# Estimates from a network trained on simulations for known or invented materials (not first-principles results)

## tetragonal Na3Li6I5Br4 in P4_1
ML-HSE06 results
estimated band-gap energy: 5.21 eV

## trigonal La2Cr4O9 in P-3c1
ML-HSE06 results
estimated band-gap energy: 4.21 eV

## monoclinic Ta2NbO8 in C2
ML-GW (G0W0@r²SCAN) results
estimated band-gap energy: 3.65 eV

## monoclinic SrBiMgFeO6 in Cm
ML-HSE06 results
estimated band-gap energy: 2.01 eV

## Cs2SnGeS4 in P21/c
ML-HSE06 results
estimated band-gap energy: 3.12 eV

## monoclinic TeRhS6O in P2/m
ML-HSE06 results
estimated band-gap energy: 0.00 eV

## triclinic SbPb12Si16P3 in P1
ML-GW (G0W0@HSE06) results
estimated band-gap energy: 0.62 eV

## tetragonal Ba2ThTiO6 in P4/mmm
ML-HSE06 results
estimated band-gap energy: 3.79 eV